Formula & Space group & System & Functional & Remark & Acceptor ionization energy (0/-) [eV] \\
\hline
hafnia & P2$_1$/c & N-on-O substitution & ML-HSE06 & further charges may be stable & 2.12 \\
aktashite (Cu$_6$Hg$_3$As$_4$S$_{12}$) & - & N-on-S substitution & ML-r2SCAN with HSE06 band edges & further charges may be stable & 0.02 \\
BaIn2Se4 & Fddd & N on Se's site & ML-r2SCAN+rVV10 with HSE06 band edges & further charges may be stable & 0.92 \\
KCuS & Pnma & Ge-on-S substitution & ML-HSE06 & further charges may be stable & 2.10 \\
KTlAl2Cl8 & R-3 & interstitial Cl & ML-HSE06 & further charges may be stable & 1.88 \\
Ga$_4$As$_3$P & P$\bar{4}$3m & Sn-on-Ga substitution & ML-HSE06 & further charges may be stable & 1.79 \\
Mg2ZnSe2S & Cmc21 & Ni on Mg's site & ML-r2SCAN with HSE06 band edges & further charges may be stable & 2.59 \\
MgAs$_2$ & I4$_1$22 & Te-on-As substitution & ML-r2SCAN with HSE06 band edges & further charges may be stable & 1.50 \\
NaHf$_2$(PO$_4$)$_3$ & R$\bar{3}$c & Na antisite on the Hf site & ML-r2SCAN with HSE06 band edges & further charges may be stable & 1.49 \\
BaAu$_2$SnS$_4$ & C222$_1$ & Cl-on-S substitution & ML-HSE06 & further charges may be stable & 1.04 \\
Cs$_3$Y(PO$_4$)$_2$ & P2$_1$ & Ag-on-Y substitution & ML-HSE06 & further charges may be stable & 1.44 \\
Sc$_4$In$_2$O$_9$ & P$\bar{3}$c1 & Mg-on-Sc substitution & ML-HSE06 & further charges may be stable & 0.65 \\